Estimates for ideal, clean interfaces

{"compound": "hexagonal Hf(0001)/rhombohedral B13C2(01-15) interface", "method": "surrogate r2SCAN+rVV10", "work of separation (WoS) [J m⁻²]": 5.21}
{"compound": "monoclinic Ni3Sn4(100)/cubic LaMg(100) interface", "method": "surrogate r2SCAN+rVV10", "work of separation (WoS) [J m⁻²]": 2.82}
{"compound": "Y(0001) in contact with LiGaO2(010) (β-NaFeO2 type)", "method": "surrogate r2SCAN+rVV10", "remark": "this method failed a lab check: a work of adhesion's change between two substrates", "interfacial cleavage energy [J m⁻²]": 2.7}
{"compound": "Pm-3m ErMg(110) on I4/mcm CuAl2(101)", "method": "surrogate r2SCAN+rVV10", "work of separation (WoS) [J m⁻²]": 2.49}
{"compound": "orthorhombic Ti3B4(001)/rhombohedral RbLaS2(10-14) interface", "method": "surrogate r2SCAN+rVV10", "remark": "this method failed a lab check: work of separation", "work of separation (WoS) [J m⁻²]": 0.93}
{"compound": "fcc Au(111)/AuCu3-type TmIn3(110) interface", "method": "surrogate r2SCAN+rVV10", "work of separation (WoS) [J m⁻²]": 2.32}
{"compound": "CsCl-type ThTe(110)/CsCl-type YbIn(111) interface", "method": "surrogate r2SCAN+rVV10", "work of separation (WoS) [J m⁻²]": 1.53}
{"compound": "Pm-3m ThRh3(100) on I41/amd ZrSiO4(110)", "method": "surrogate r2SCAN+rVV10", "remark": "this method failed a lab check: work of separation", "work of separation (WoS) [J m⁻²]": 1.07}
{"compound": "orthorhombic AlInN2(010) [wurtzite (10-10)]/orthorhombic Rb2P3(111) interface", "method": "surrogate r2SCAN+rVV10", "work of separation (WoS) [J m⁻²]": 0.74}
{"compound": "cubic NiAl(110)/orthorhombic YGe(001) interface", "method": "surrogate r2SCAN+rVV10", "work of separation (WoS) [J m⁻²]": 2.14}
{"compound": "Ag(001) in contact with CoSi(001) (FeSi type)", "method": "surrogate r2SCAN+rVV10", "remark": "this method has passed no lab check, and failed one on pairs that react", "interfacial cleavage energy [J m⁻²]": 2.21}
{"compound": "Im-3m Ta(110) on Fd-3m ScNi2(111)", "method": "surrogate r2SCAN+rVV10", "work of separation (WoS) [J m⁻²]": 4.91}
{"compound": "C15 ScNi2(100)/cubic HfC(100) interface", "method": "surrogate r2SCAN+rVV10", "work of separation (WoS) [J m⁻²]": 3.56}
{"compound": "Fm-3m Au(111) on P4/mmm MnPt(110)", "method": "surrogate r2SCAN+rVV10", "work of separation (WoS) [J m⁻²]": 2.92}
{"compound": "orthorhombic Pb2OClF(010)/orthorhombic FeP2(101) interface", "method": "surrogate r2SCAN+rVV10", "work of separation (WoS) [J m⁻²]": 0.7}
{"compound": "trigonal Zr5Te6(11-20)/CsCl-type HoHg(110) interface", "method": "surrogate r2SCAN+rVV10", "work of separation (WoS) [J m⁻²]": 1.73}
{"compound": "Fm-3m TiC(100) on P63/mmc VP(10-10)", "method": "surrogate r2SCAN+rVV10", "work of separation (WoS) [J m⁻²]": 2.62}
{"compound": "Pm-3n Mo3Ge(110) on I4/mcm Mo5Ge3(110)", "method": "surrogate r2SCAN+rVV10", "work of separation (WoS) [J m⁻²]": 4.95}
{"compound": "P213 RuGe(100) on P4/nmm BaHI(001)", "method": "surrogate r2SCAN+rVV10", "work of separation (WoS) [J m⁻²]": 0.8}
{"compound": "cubic ScPt3(110)/cubic SrZrO3(110) interface", "method": "surrogate r2SCAN+rVV10", "remark": "this method failed a lab check: work of separation", "work of separation (WoS) [J m⁻²]": 1.98}
{"compound": "cubic TiC(100)/half-Heusler TmNiSb(110) interface", "method": "surrogate r2SCAN+rVV10", "remark": "this method failed a lab check: work of separation", "work of separation (WoS) [J m⁻²]": 1.99}
{"compound": "Tl(0001) in contact with Nb2O5(111) (B-type pentoxide type)", "method": "surrogate r2SCAN+rVV10", "remark": "this method failed a lab check: a work of adhesion's change between two substrates", "interfacial cleavage energy [J m⁻²]": 0.51}
{"compound": "rhombohedral RbSmO2(10-11)/tetragonal TlInTe2(110) interface", "method": "surrogate r2SCAN+rVV10", "work of separation (WoS) [J m⁻²]": 0.8}
{"compound": "cubic HfRu(111)/hexagonal Tm(0001) interface", "method": "surrogate r2SCAN+rVV10", "work of separation (WoS) [J m⁻²]": 3.93}
{"compound": "L12 ScRh3(100)/hexagonal MgTe(11-20) interface", "method": "surrogate r2SCAN+rVV10", "remark": "this method failed a lab check: work of separation", "work of separation (WoS) [J m⁻²]": 2.05}
{"compound": "L12 Ni3Si(110)/tetragonal TaO2(100) interface", "method": "surrogate r2SCAN+rVV10", "work of separation (WoS) [J m⁻²]": 2.15}
{"compound": "rhombohedral NiS(10-11)/fcc Pd(100) interface", "method": "surrogate r2SCAN+rVV10", "work of separation (WoS) [J m⁻²]": 2.62}
{"compound": "CsCl-type PrHg(100)/cubic LaZn(110) interface", "method": "surrogate r2SCAN+rVV10", "work of separation (WoS) [J m⁻²]": 1.92}
{"compound": "F-43m VFeSb(110) on I4/mmm Sr3Ti2O7(001)", "method": "surrogate r2SCAN+rVV10", "work of separation (WoS) [J m⁻²]": 1.46}
{"compound": "B27-TiB(210)/B2 TiTc(110) interface", "method": "surrogate r2SCAN+rVV10", "work of separation (WoS) [J m⁻²]": 4.63}
{"compound": "Ce(111) in contact with YTaO4(−111) (M′-fergusonite type)", "method": "surrogate r2SCAN+rVV10", "remark": "this method failed a lab check: a work of adhesion's change between two substrates", "interfacial cleavage energy [J m⁻²]": 1.63}
{"compound": "rhombohedral Ni3Se2(10-11)/rhombohedral Ba2BiSbO6(01-12) interface", "method": "surrogate r2SCAN+rVV10", "remark": "this method failed a lab check: work of separation", "work of separation (WoS) [J m⁻²]": 0.76}